| compound | space group | case | functional | remark | result |
|---|---|---|---|---|---|
| ZnO/In<sub>x</sub>Ga<sub>1−x</sub>N (x = 0.25) interface on Al<sub>0.5625</sub>Ga<sub>0.4375</sub>N(0001) | - | - | ML-HSE06 + SOC | this method failed a lab check | conduction band offset ΔE<sub>c</sub> (positive if lower in ZnO) -0.3 eV |
| amorphous 64.2In<sub>2</sub>O<sub>3</sub>–19.3Ga<sub>2</sub>O<sub>3</sub>–16.5SnO<sub>2</sub> (mol%) | - | - | ML-r2SCAN | a learned potential made the glass | static k value 15 |
| NaLa<sub>3</sub>RuO<sub>6</sub> | P2<sub>1</sub>/m, #11 | - | ML-HSE06 | - | formation energy from the elements -2.7 eV per atom |
| amorphous 65.8TiO<sub>2</sub>–28.2La<sub>2</sub>O<sub>3</sub>–6Ta<sub>2</sub>O<sub>5</sub> (mol%) | - | - | ML-r2SCAN+rVV10 | a learned potential made the glass | Young's modulus (Y) 97 GPa |
| Bi | R-3m | dilute Mg solute | ML-r2SCAN+rVV10 | - | enthalpy of solution from the pure element 0.4 eV |
| K2HfI6 | R-3 | - | ML-r2SCAN+rVV10 | - | formation energy from the elements -1.4 eV per atom |
| hexagonal TaB<sub>2</sub>(10-12) contact to cubic RbCl(100) | - | - | ML-r2SCAN+rVV10 with HSE06 band edges | this method failed a lab check | barrier height Φ<sub>Bn</sub> 1.4 eV |
| LaSi6Ga2 | P4/mmm | - | ML-r2SCAN | - | elastic shear modulus 40 GPa |
| YPtSi | Pnma, #62 | - | ML-r2SCAN | - | formation energy from the elements -1.3 eV per atom |
| Hf<sub>7</sub>In<sub>3</sub>N<sub>2</sub> | Cmmm, #65 | - | ML-r2SCAN | - | estimated E<sub>gap</sub> 0.0 eV |
| TiGaCuWO7 | I-4 | (211) surface, from the bulk band edges | ML-r2SCAN+U | - | IP 5.8 eV |
| VPd<sub>2</sub>/4H-SiC(000-1) interface | - | - | ML-r2SCAN with HSE06 band edges | this method failed a lab check | barrier height Φ<sub>Bn</sub> 1.2 eV |
| La<sub>4</sub>Ru<sub>3</sub>C<sub>5</sub> | C2/m, #12 | La–Ru antisite pair, charge: 0 | ML-r2SCAN | - | site-exchange energy for two neighboring atoms 4.0 eV |
| Mn<sub>2</sub>NiZn | P4mm, #99 | - | ML-r2SCAN | - | plasma frequency ω<sub>p</sub> 3.8 eV |
| LiAl<sub>4</sub>Ge<sub>12</sub> | Im-3, #204 | - | ML-r2SCAN+rVV10 | - | bulk modulus K 70 GPa |
| Sc2Al5InAg2 | P-62m | - | ML-r2SCAN | - | plasma frequency ω<sub>p</sub> 3.4 eV |
| amorphous Si91As9 oxide | - | - | ML-r2SCAN with HSE06's shift | a learned potential made the glass; this method failed a lab check | estimated Tauc gap energy E<sub>T</sub> 6.6 eV |
| ScAg3HgGeSe3S3 | Cc | S vacancy, in the growth that favours it most | ML-r2SCAN+rVV10 with HSE06 band edges | further charges may be stable | formation energy ΔE<sub>f</sub> with the Fermi level at the center of the bandgap 1.2 eV |
| BaRa5Te6 | C2/m | - | ML-r2SCAN+rVV10 | without LO-TO splitting | highest-frequency Γ mode without LO–TO splitting 110 cm^-1 |
| (111) L21 Ni<sub>2</sub>MnGa surface | - | - | ML-r2SCAN | - | γ<sub>surf</sub> 2.0 J m⁻² |
| Si<sub>1−x</sub>Ge<sub>x</sub> (x = 0.21875)/MgS<sub>1−x</sub>Se<sub>x</sub> (x = 0.5) interface on Si<sub>0.375</sub>Ge<sub>0.625</sub>(001) | - | - | ML-HSE06 + SOC | this method failed a lab check | valence band offset ΔE<sub>v</sub> (positive if lower in MgS<sub>0.5</sub>Se<sub>0.5</sub>) 1.9 eV |
| Ti<sub>2</sub>ZnGa | P4/mmm, #123 | - | ML-r2SCAN+rVV10 | - | formation energy from the elements -0.4 eV per atom |
| (010) Ta<sub>11</sub>Co<sub>4</sub>Ga<sub>9</sub> surface | Cmmm, #65 | - | ML-RPBE | - | N adsorption energy (RPBE) -1.4 eV |
| Zn<sub>3</sub>Ni<sub>6</sub>Mo<sub>5</sub>As<sub>3</sub>O<sub>30</sub> | Pmm2, #25 | - | ML-r2SCAN | - | elastic shear modulus 59 GPa |